## single-layer PtS2 contacted by PdTe2
ML-r²SCAN+rVV10 with HSE06 band edges results
remark: this method failed a lab check
barrier height ΦBn: 0.74 eV

## NaSi5As2 in C2/m, (101) surface, from the bulk band edges
ML-DFT-HSE06 results
ionization energy: 4.68 eV

## Sc2Sb on top of GaSb(100)
ML-r²SCAN with HSE06 band edges results
remark: this method failed a lab check
barrier height ΦBn: 0.23 eV

## BaMgSn2Se6 in P-1
ML-DFT-r2SCAN results
predicted E_gap: 1.35 eV

## TbTe in R-3m
ML-DFT-r2SCAN results
shear modulus: 26.3 GPa

## B3PH10C2SeO9 in P21/c
ML-r²SCAN+rVV10 results
effective mass of a hole (m*h): 9.7 m₀

## ScPd on top of In2AsP(001)
ML-DFT-r2SCAN results
γ_int: -0.22 J/m^2

## ScPt3 on AlN(000-1)
ML-DFT-r2SCAN results
γ_int: 1.75 J/m^2

## NiSc2O4 in P4122
ML-r²SCAN+U results
remark: without LO-TO splitting
highest Γ-point phonon frequency: 661 cm-1

## AlSb(110) (F-43m) covered by SrGeO3(100) (C2/c)
ML-r²SCAN+rVV10 with HSE06 band edges results
band offset VBM(SrGeO3) − VBM(AlSb): -3.64 eV

## amorphous Sr59Si20Ta21 oxide
an ML model of a learned potential results
density (d): 4.93 g/cc

## Li2Ca8O9 in P2/m
ML-DFT-r2SCAN results
effective mass of a hole (m*h): 2.34 m₀

## amorphous Si74Y19Al7 oxynitride with 50% N
ML-r²SCAN+rVV10 results
remark: a learned potential made the glass
formation energy relative to the pure elements: -2.15 eV atom⁻¹

## ZnGa2SiO6 in P4/nmm
ML-DFT-r2SCAN results
formation energy from the elements: -2.18 eV atom⁻¹

## Hf4AlW11 in P4mm, (112) surface
ML-DFT-r2SCAN results
surface energy γ: 3.03 J/m^2

## β-SrAl2O4 in P63, substitutional nitrogen on the oxygen site (N_O), at the allowed chemical potentials that minimize its formation energy
ML-r²SCAN with HSE06 band edges results
remark: further charges may be stable
defect formation energy at mid-gap: 2.16 eV

## Sn(100) deposited on KCl(110)
ML-r²SCAN+rVV10 with HSE06 band edges results
barrier height ΦBn: 2.94 eV

## stack of two CaPS3 monolayers
ML-r²SCAN+rVV10 results
remark: this method failed a lab check
energy per unit area required to separate the layers: 0.203 J/m^2

## NiMnSb(111) (F-43m) covered by VP(10-10) (P63/mmc)
ML-r²SCAN+rVV10 results
remark: this method failed a lab check
work per unit area to separate the interface into two free surfaces: 2.61 J/m^2

## interface of ZnMgSe (93.75% Zn) with Zn0.8125Cd0.1875S0.75Te0.25 on GaAs(001)
ML-HSE06 + SOC results
remark: this method failed a lab check
band offset VBM(Zn0.9375Mg0.0625Se) − VBM(Zn0.8125Cd0.1875S0.75Te0.25): -0.24 eV

## stack of two SbI3 monolayers
ML-r²SCAN+rVV10 results
remark: this method failed a lab check
energy per unit area required to separate the layers: 0.192 J/m^2

## a-S-Ge-As-Te-Hf (27 at.% Ge, 10 at.% As, 6 at.% Te and 4 at.% Hf, balance S)
ML-r²SCAN+D3 results
remark: a learned potential made the glass
predicted E_gap (excl. tail states): 1.86 eV

## amorphous Al66Si34 oxynitride with 9% N
ML-DFT-HSE06 results
remark: a learned potential made the glass
predicted bandgap with tail states: 4.75 eV

## Y6AuBi2 in P-62m, (11-22) surface
ML-r²SCAN+rVV10 results
work function φ: 3.30 eV

## Sr7Nb4MoO20 in P3m1, (01-11) surface
an ML model of the study of adsorption in HSE06+D4 (starting from r²SCAN's structures) results
CO adsorption energy (HSE06+D4): -0.78 eV

## NiSb(10-10) (P63/mmc)/LiAlSi(110) (F-43m)
ML-r²SCAN+rVV10 with HSE06 band edges results
remark: this method failed a lab check
barrier height ΦBn: 0.25 eV

## Ca3Al6Ni9Sn3Au in P-6m2
ML-DFT-r2SCAN results
compression modulus: 98 GPa

## amorphous Zr3W2 alloy
ML-DFT-r2SCAN results
remark: a learned potential made the glass
formation energy relative to the pure elements: 0.24 eV atom⁻¹

## Ag5AsS4 in Cmc21, (100) surface
ML-DFT-r2SCAN results
surface energy γ: 0.25 J/m^2

## YSn3 in Pm-3m, (221) surface
ML-DFT-r2SCAN results
work function φ: 3.89 eV

## a-As-Sb-Ge-S (38 at.% Sb, 15 at.% Ge and 8 at.% S, balance As)
ML-r²SCAN+D3 results
remark: a learned potential made the glass
predicted E_gap (excl. tail states): 1.11 eV

## Ru3Ge2Si in P21/c, (100) surface
ML-DFT-r2SCAN results
ΔE_O* (r2SCAN): 0.54 eV